# Output of a DFT surrogate (not calculations)

| crystal | space group | functional | remark | estimated optical absorption onset relative to E_g [eV] |
|---|---|---|---|---|
| Cs2KAl3F12 | R-3m, no. 166 | ML-r²SCAN shifted to the HSE06 gap | - | 0.190 |
| RbMg(HF2)3 | R-3, no. 148 | ML-r²SCAN shifted to the HSE06 gap | - | 0.161 |
| ZnInGaON2 | Cc, no. 9 | ML-r²SCAN shifted to the HSE06 gap | - | 0.045 |
| ErUIn8Cu2As2Se13 | P-1, no. 2 | ML-r²SCAN+rVV10 shifted to the HSE06 gap | 4f levels left out | 0.200 |
| C2H8B4O6Zn | P-1, no. 2 | ML-r²SCAN+rVV10 shifted to the HSE06 gap | - | 0.343 |
| RaTiO3 | P21/m, no. 11 | ML-r²SCAN shifted to the HSE06 gap | - | 0.114 |
| La36W5SeO72 | P-1, no. 2 | ML-r²SCAN shifted to the HSE06 gap | - | 0.167 |
| AgBa2GaS4 | Pmn21, no. 31 | ML-r²SCAN shifted to the HSE06 gap | - | 0.282 |
| Al(OH)3 | P212121, no. 19 | ML-r²SCAN shifted to the HSE06 gap | - | 0.153 |
| Ni3GeO5 | P21/c, no. 14 | ML-r²SCAN+U shifted to the HSE06 gap | - | 0.556 |
| BaGd2Mg3TeSe2O4 | Cm, no. 8 | ML-r²SCAN+rVV10 shifted to the HSE06 gap | - | 0.431 |
| Se4H7BF2N2O2 | P21/c, no. 14 | ML-r²SCAN+rVV10 shifted to the HSE06 gap | - | 0.077 |
| Li3NpPu2Se6 | Pmna | ML-r²SCAN+rVV10 shifted to the HSE06 gap | - | 0.142 |
| Nd3YNi2O8 | Imm2 | ML-r²SCAN shifted to the HSE06 gap | 4f levels left out | 0.994 |
| RbKMgBr4 | P21/m, no. 11 | ML-r²SCAN+rVV10 shifted to the HSE06 gap | - | 0.139 |
| CaSmAgTe3 | Cmcm, no. 63 | ML-r²SCAN shifted to the HSE06 gap | 4f levels left out | 0.489 |
| K2InSn2 | P21/c, no. 14 | ML-r²SCAN+rVV10 shifted to the HSE06 gap | - | 0.204 |
| CoNiNpO6 | P-31c | ML-r²SCAN+U shifted to the HSE06 gap | - | 0.099 |
| RbKRuCl6 | P312 | ML-r²SCAN+rVV10 shifted to the HSE06 gap | - | 0.056 |
| C12F10Br2S2Zn | P-1 | ML-r²SCAN+rVV10 shifted to the HSE06 gap | - | 0.102 |
| Rb7Sr3TlCl8F6 | C2/m, no. 12 | ML-r²SCAN+rVV10 shifted to the HSE06 gap | - | 0.094 |
| Rb2PbCr2O8 | R-3m, no. 166 | ML-r²SCAN shifted to the HSE06 gap | - | 0.108 |
| TlCd4O(BO3)3 | Fmm2, no. 42 | ML-r²SCAN shifted to the HSE06 gap + spin-orbit coupling | - | 0.810 |
| CsLiSnF6 | P312, no. 149 | ML-r²SCAN shifted to the HSE06 gap | - | 0.256 |
| NbIF3 | Immm, no. 71 | ML-r²SCAN+rVV10 shifted to the HSE06 gap | - | 0.476 |
| Cs2Li2SiO4 | P-1, no. 2 | ML-r²SCAN shifted to the HSE06 gap | - | 0.640 |
| Pa2AlGaS4O4 | P-1, no. 2 | ML-r²SCAN shifted to the HSE06 gap | - | 0.144 |
| Na3As | P63/mmc | ML-r²SCAN+rVV10 shifted to the HSE06 gap | - | 0.087 |
| MgTaNbO6 | P42nm, no. 102 | ML-r²SCAN+U shifted to the HSE06 gap | - | 0.468 |
| Sb2Te3 | R-3m | ML-r²SCAN+rVV10 shifted to the HSE06 gap | - | 0.175 |
| NaHoP4O12 | P21/c | ML-r²SCAN shifted to the HSE06 gap | 4f levels left out | 0.615 |
| LiAg2YBr6 | R3, no. 146 | ML-r²SCAN+rVV10 shifted to the HSE06 gap | - | 0.379 |